These calculated values have been blurred a little, so none is exact.

The rigid work of separation that approximate r²SCAN+rVV10 assigns to monolayer WSSe (S side down) on graphite is about 0.38 J m-2.
Within the approximate r²SCAN approximation, the (-2/-1) level relative to the valence band maximum for the Be-Be pair (Be_B–Be_B) in BN (F-43m) takes the value about 0.93 eV.
Approximate HSE06 predicts the binding energy (neutral pair from neutral constituents, positive means attraction) for the C-C pair (C_i–C_i) in cubic diamond (C) to be 6.6 eV.
In this work, the work of separation for Ni(111) on Ga2O3(11−20) (corundum structure) (remark: this method failed a lab check: a work of adhesion's change between two substrates) at the approximate r²SCAN+rVV10 level is 1.51 J m-2.
Within the approximate r²SCAN approximation, the ΔE relative to the closest pair (lowest found, q = -3, d = 4.45 Å) for Ba on Hf's site next to N on O's site in monoclinic HfO2 (P21/c) takes the value about -0.20 eV.
